Approximate values from a learned model for possibly hypothetical materials (not first-principles results)

With ML-r2SCAN, we obtain for SrSb2O6 in P63/mcm (at 300 K) a constant-volume volumetric heat capacity ρc_v of 2.07 MJ/(m³ K). With ML-r2SCAN, we obtain for Sr4Ga2Fe3CoGe8Pd18 in Pm, No. 6 a Fermi-level DOS including spin-orbit effects of 0.391 per eV per atom. Calculations on Be2V(PO4)2 in P21/c, No. 14 with ML-r2SCAN+U yield an elastic modulus c33 of 177 GPa. Calculations on Ca4La4GePt3Au6 in P4/mmm, No. 123 with ML-r2SCAN yield a product of resistivity and mean free path of 20.7 ×10⁻¹⁶ Ω m².